Properties predicted by machine learning for possibly hypothetical materials:

compound & symmetry & theory & r2SCAN gap with the coupling [eV] \\
\hline
C$_4$H$_4$Al$_2$Br$_6$O$_2$ & P2$_1$/c, No. 14 & ML-r2SCAN + SOC & 4.07 \\
C16H12O2S & P-1 & ML-r2SCAN + SOC & 2.87 \\
CsPaSe$_2$Te & Cmcm, No. 63 & ML-r2SCAN + SOC & 0.73 \\
SiMo2O8 & P1 & ML-r2SCAN + SOC & 2.47 \\